Surrogate-model predictions

Q: What does estimated r2SCAN+rVV10 give for rhodium(001) in contact with titanium disilicide (111) (C54 type) (remark: this method has passed no lab check, and failed one on pairs that react)?
A: The work of separation is 5.3 J/m².

Q: What does estimated r2SCAN+rVV10 give for NbPd₃(101) grown on dicalcium stannide (100) (remark: this method failed a lab check: work of separation)?
A: The work of separation is 2.1 J/m².

Q: What does estimated r2SCAN+rVV10 give for Fd-3m PrPt2(111) on Fm-3m Ac(111)?
A: The work of separation is 2.5 J/m².

Task: estimate the estimated r2SCAN+rVV10 result for FeNi(100) grown on molybdenum disilicide (001).
Answer: work of separation 3.9 J/m²

Task: estimate the estimated r2SCAN+rVV10 result for BaNbO₃(100) grown on PrCd(100).
Answer: work of separation 2 J/m²

Task: estimate the estimated r2SCAN+rVV10 result for rhodium(111) grown on SrSn(010).
Answer: work of separation 2.2 J/m²

Q: What does estimated r2SCAN+rVV10 give for yttrium dodecaboride (111) grown on germanium(111) (remark: this method failed a lab check: work of separation)?
A: The work of separation is 2.3 J/m².

Q: What does estimated r2SCAN+rVV10 give for magnesium(0001) in contact with FeB-structured titanium monosilicide (110) (remark: this method has passed no lab check, and failed one on pairs that react)?
A: The work of separation is 1.5 J/m².